Surrogate-model predictions

| formula | theory | remark | work of separation [J/m²] |
|---|---|---|---|
| film of P42/mnm tin dioxide (100) on R-3m RbLuS2(10-11) | ML-r2SCAN+rVV10 | - | 0.5 |
| Fm-3m TbTe(100) on Pm-3m ScPt(110) | ML-r2SCAN+rVV10 | - | 1.3 |
| film of Fm-3m gold(100) on Fm-3m lanthanum monoselenide (100) | ML-r2SCAN+rVV10 | - | 2 |
| Cmcm ZrSi2(010) on Pm-3m K3AuO(100) | ML-r2SCAN+rVV10 | this method failed a lab check: work of separation | 1.2 |
| film of P6/mmm YCu5(10-10) on Fm-3m terbium arsenide (100) | ML-r2SCAN+rVV10 | - | 2 |
| film of I4/m Zr5Te4(110) on Pnma diniobium carbide (100) | ML-r2SCAN+rVV10 | - | 2.2 |
| film of Im-3m niobium(110) on Fm-3m thorium monoselenide (100) | ML-r2SCAN+rVV10 | - | 2.2 |
| Fm-3m Rb2PtCl6(100) on P63/mmc CaIn2P2(0001) | ML-r2SCAN+rVV10 | - | 0.3 |
| film of Pm-3m cesium chloride (110) on P-3m1 CaMg2Sb2(0001) | ML-r2SCAN+rVV10 | - | 0.5 |
| film of P63/mmc manganese antimonide (10-10) on Fm-3m calcium selenide (100) | ML-r2SCAN+rVV10 | this method failed a lab check: work of separation | 0.4 |
| P63/mmc Be(0001) on I-42d AgAlTe2(110) | ML-r2SCAN+rVV10 | this method failed a lab check: work of separation | 0.8 |
| film of I4/mcm dicobalt boride (101) on P63/mmc ruthenium(0001) | ML-r2SCAN+rVV10 | - | 4.9 |